These calculated values have been blurred a little, so none is exact

Formula & Symmetry & System & Method & Remark & Result \\
\hline
α-GaN & - & nearest-neighbor pair of an O_N substitution and Ge substituting for Ga & approximate HSE06 & - & binding energy (Fermi level at mid-gap) -1.02 eV \\
theta-Al2O3 & - & Mg_Al substitutional defect as a nearest neighbour of the N_O substitutional defect & approximate HSE06 & - & fixed-charge binding energy (q = -1) -0.13 eV \\
4H-SiC & - & substitutional P on the Si site paired with Ge substituting for Si at nearest-neighbour distance & approximate HSE06 & - & binding energy (positive if they attract) (Fermi level at mid-gap) -0.15 eV \\
diamond-cubic Ge & Fd-3m & substitutional As on the Ge site in the first coordination shell of Bi at a site normally held by Ge & approximate HSE06 & - & charge-neutral pair binding energy 0.83 eV \\
zinc-blende GaAs & F-43m & substitutional Zn on the Ga site next to the Ga vacancy & approximate HSE06 & Zn_Ga–v_Ga can rearrange into a lower defect; v_Ga can rearrange into a lower defect & binding energy (positive if they attract) (Zn_Ga(-1) + v_Ga(-1) → Zn_Ga–v_Ga(-2)) -0.29 eV \\
alpha-quartz SiO2 & P3221 & Mg at a Si site paired with a K interstitial & approximate HSE06 & - & defect-pair binding energy for Mg_Si(-1) + K_i(+1) → Mg_Si–K_i(0) 1.96 eV \\
beta-Si3N4 & P63/m & Mg at a site normally held by Si as a nearest neighbour of the V_N defect & approximate HSE06 & - & pair binding energy at total charge -1 3.17 eV \\
wurtzite AlN & P63mc & B on Al's site next to Hf on Al's site & approximate HSE06 & - & binding energy (positive if they attract) (B_Al(+1) + Hf_Al(+1) → B_Al–Hf_Al(+2)) -0.14 eV \\
c-Si & - & substitutional N on the Si site directly beside the Ga_Si substitutional defect & approximate HSE06 & - & defect-pair binding energy for Ga_Si(-1) + N_Si(+1) → Ga_Si–N_Si(0) 0.94 eV \\
Hf0.5Zr0.5O2 in hafnia's polar orthorhombic form, with Hf and Zr in alternate (001) planes & - & substitutional Al on the Hf sublattice next to La substituting for Hf & approximate HSE06 & the host may rearrange around Al_Hf–La_Hf(+1); the host may rearrange around La_Hf(+1) & binding energy (attraction positive) for Al_Hf(0) + La_Hf(+1) → Al_Hf–La_Hf(+1) 1.84 eV \\
monoclinic HfO2 & P21/c & interstitial oxygen beside niobium substituting for hafnium & approximate HSE06 & the host may rearrange around Nb_Hf–O_i(-3) & energy released by the reaction Nb_Hf(-1) + O_i(-2) → Nb_Hf–O_i(-3) -0.32 eV \\
hexagonal La2O3 & - & Sr on La's site next to Y on La's site & approximate HSE06 & the host may rearrange around Sr_La–Y_La(+1) & charge-conserving binding energy for Sr_La(0) + Y_La(+1) → Sr_La–Y_La(+1) 0.2 eV \\